Please note that all values here are machine-learned estimates of the indicated method's results, not actual calculations or measurements. Some random noise has been added.

In surrogate HSE06, the pairing energy (energy released on pairing) for neutral defects associated with W_Si–Niᵢ in zinc blende Si₀.₅Ge₀.₅ (compositionally ordered alloy) is 1.49 eV.
We report the surrogate HSE06 binding energy (positive if they attract) (between neutral defects) for the boron-hafnium pair (B_i–Hf_i) in diamond cubic Si as 1.9 eV.
For interstitial S attached to the SnV cluster in diamond-cubic germanium, the surrogate HSE06 trapping energy (energy released when the neutral cluster binds one more neutral interstitial) is 3.0 eV.
Checked the surrogate HSE06 E_b (neutral pair from neutral constituents, energy released on pairing) for a zinc–tantalum defect pair (Zn(i)–Ta(Si)) in elemental silicon-I and got 1.1 eV.
The predicted association energy (neutral defects, isolated defects minus complex) for the Re_Ge-Mo_Ge complex in α-Ge, using surrogate HSE06, is about 1.75 eV.
Result for a vacancy with one P and one Si on neighbouring lattice sites in diamond-cubic Ge (Fd-3m), surrogate HSE06 level, total binding energy (energy released on assembling the neutral cluster from isolated neutral defects): 1.4 eV.
For reference, the surrogate HSE06 binding energy (positive if they attract) (between neutral defects) for a nearest-neighbor V_Ge–N_Ge pair in zinc-blende Si0.5Ge0.5 (F-43m, an ordered alloy) is 2.23 eV.
With the surrogate HSE06 functional, the association energy (neutral pair from neutral constituents, positive = bound) for an O-on-Si substitution adjacent to Cu in an interstitial position in zinc-blende GeSi (F-43m, no. 216, chemically ordered alloy) works out to about 1.9 eV.
Next is W on Ge's site next to interstitial Ni in diamond-cubic Ge (Fd-3m), where surrogate HSE06 puts the E$_{bind}$ (positive means attraction) for neutral defects at 1.1 eV.
Surrogate HSE06 predicts the pair binding energy (neutral defects, positive if bound) for an interstitial tantalum atom adjacent to an interstitial chromium atom in zinc-blende Si0.5Ge0.5 (F-43m, #216, ordered alloy structure) to be 0.5 eV.
For reference, the surrogate HSE06 interstitial detachment energy (cost of moving the added interstitial far from the cluster, all species neutral) for a cluster of three P substituted next to a vacancy in Si-I after capturing one Mo atom in an interstitial position is about 2.5 eV.
Within surrogate HSE06, the complex binding energy (neutral pair from neutral constituents, positive if bound) for Fe on the Ge site next to P on the Si site in zinc-blende Si$_{0.5}$Ge$_{0.5}$ (ordered mixed crystal) comes to 2.10 eV.
